Machine-learning estimates, not calculations

Calculations on one Ba atom in place of a host Hf atom paired with Br on the O sublattice at nearest-neighbour distance in monoclinic HfO2 with surrogate HSE06 yield a fixed-charge binding energy for Ba_Hf(0) + Br_O(+3) → Ba_Hf–Br_O(+3) of 1.49 eV. Calculations on Fe on C's site next to S on C's site in C in Fd-3m with surrogate HSE06 yield a complex binding energy, Fe_C(-1) + S_C(-1) → Fe_C–S_C(-2) of 2.69 eV. With ML-estimated HSE06, we obtain for a complex of the N-on-C substitution and In occupying one Si site at nearest-neighbour separation in 4H-SiC a Fermi-level-dependent binding energy at mid-gap of 1.14 eV. Calculations on La substituting for Ga beside B substituting for Ga in β-Ga2O3 with ML-estimated HSE06 yield a binding energy (positive if they attract) (between neutral defects) of 0.55 eV. With estimated HSE06, we obtain for C replacing a Se atom next to Li at a Zn site in zinc-blende ZnSe a stabilization energy of the pair in C_Se(0) + Li_Zn(-1) → C_Se–Li_Zn(-1) of 0.36 eV. With surrogate HSE06, we obtain for the Be_In-O_P complex in zinc-blende InP a binding energy, neutral complex from neutral partners of 1.85 eV. With ML-predicted HSE06, we obtain for one Ag atom in place of a host Al atom and the Fe_Al substitutional defect on neighbouring sites in α-Al2O3 a binding energy (positive if they attract) (Ag_Al(0) + Fe_Al(+1) → Ag_Al–Fe_Al(+1)) of 0.67 eV. Calculations on a single O vacancy next to Al at a site normally held by Zr in Hf0.5Zr0.5O2 in hafnia's polar orthorhombic form, with Hf and Zr in alternate (001) planes with ML-predicted HSE06 yield a binding energy with the Fermi level at the conduction band's bottom of -0.25 eV. Calculations on one As atom in place of a host N atom directly beside Zr at a site normally held by Al in w-AlN with ML-HSE06 yield a binding energy (attraction positive) for As_N(+2) + Zr_Al(+1) → As_N–Zr_Al(+3) of -0.68 eV. With ML-HSE06, we obtain for N occupying one As site adjacent to an extra F atom between lattice sites in zinc-blende GaAs in F-43m a binding energy (positive if they attract) (N_As(0) + F_i(-1) → N_As–F_i(-1)) of 0.34 eV. With ML-estimated HSE06, we obtain for a C_Ga substitution next to an Y atom occupying an In site in CuAu-I ordered InGaAs2 in P-4m2 (an ordered alloy) a pair binding energy for a Fermi level at the valence band's top of 0.21 eV. Calculations on Hf on W's site next to a vacancy of W in tungstenite (WS2) in P63/mmc with surrogate HSE06 yield a binding energy of the -2 complex of 0.83 eV. With ML-estimated HSE06, we obtain for the Sb_Ge-Cu_i pair in diamond-cubic Ge a charge-neutral pair binding energy of -0.11 eV. Calculations on a nearest-neighbor pair of substitutional Sn on the Zr sublattice and Si at a Zr site in monoclinic ZrO2 with surrogate HSE06 yield a binding energy of the neutral pair of 0.31 eV. Calculations on Ga in place of one Sn atom next to La on the Sn site in rutile SnO2 with surrogate HSE06 yield a complex binding energy, Ga_Sn(0) + La_Sn(0) → Ga_Sn–La_Sn(0) of 1.12 eV. With ML-predicted HSE06, we obtain for a complex of Re in place of one Ga atom and W in place of one In atom in crystalline InGaZnO4, with Ga and Zn ordered in rows an equilibrium binding energy at the valence band's top of -3.43 eV.